Estimates, from a fitted model

For each compound: ML-estimated bandgap [electron-volts]; ML-estimated static dielectric constant
lithium magnesium germanate, 6.01 6.6
NaSc(SO3)2, 5.65 7.8
Cs2Na2RuO4 (cesium sodium ruthenium oxide), 1.08 11.3
Tl1.96Rb0.04Hg3Te4 (thallium rubidium mercury telluride), 0.94 29.2
K5MoNO4, 2.78 8.5
InPPbS4, 2.23 24.0
CdHg3(SeCl2)2, 2.35 13.0
Zr6C9N20, 3.21 14.2
Mg3Zr2O7 (magnesium zirconium oxide), 5.65 14.7
Zn2P4GeSn (I-4), 1.82 12.1
WO2.73F0.27, 3.30 54
Hf3K4Te14, 0.92 15.4
Rb3Na8Se6 (rubidium sodium selenide), 2.64 8.1
In5AgSnSe10, 1.13 12.0
ZrGeTe3, 0.42 30.1
GdPrS3 (gadolinium praseodymium sulfide), 2.12 20.6